Learned estimates of DFT results for possibly hypothetical materials (not calculations):

With ML-DFT-r2SCAN, we obtain for bromine in gold at 400 K a grain boundary segregation free energy of -0.63 eV. Calculations on manganese in copper at 550 K with ML-DFT-r2SCAN yield a grain boundary segregation free energy of -0.24 eV. With ML-DFT-r2SCAN, we obtain for Mg in Ni at 900 K a grain boundary segregation free energy of -0.55 eV. Calculations on yttrium in aluminum at 850 K with ML-DFT-r2SCAN yield a grain boundary segregation free energy of -0.90 eV. Calculations on titanium in platinum at 900 K with ML-DFT-r2SCAN yield a grain boundary segregation free energy of 0.04 eV. With ML-DFT-r2SCAN, we obtain for Mg in Al at 550 K a grain boundary segregation free energy of -0.32 eV. Calculations on indium in palladium at 450 K with ML-DFT-r2SCAN yield a grain boundary segregation free energy of -0.12 eV. Calculations on In in Ni at 500 K with ML-DFT-r2SCAN yield a grain boundary segregation free energy of -0.74 eV. Calculations on hydrogen in molybdenum at 900 K with ML-DFT-r2SCAN yield a grain boundary segregation free energy of -0.79 eV. Calculations on O in Ag at 600 K with ML-DFT-r2SCAN yield a grain boundary segregation free energy of -0.36 eV. With ML-DFT-r2SCAN, we obtain for bismuth in cobalt at 900 K a grain boundary segregation free energy of -1.05 eV. Calculations on gold in copper at 500 K with ML-DFT-r2SCAN yield a grain boundary segregation free energy of -0.33 eV. Calculations on vanadium in tantalum at 600 K with ML-DFT-r2SCAN yield a grain boundary segregation free energy of -0.36 eV. With ML-DFT-r2SCAN, we obtain for indium in copper at 850 K a grain boundary segregation free energy of -0.54 eV. With ML-DFT-r2SCAN, we obtain for tin in silver at 900 K a grain boundary segregation free energy of -0.13 eV. Calculations on nitrogen in cobalt at 750 K with ML-DFT-r2SCAN yield a grain boundary segregation free energy of -0.60 eV.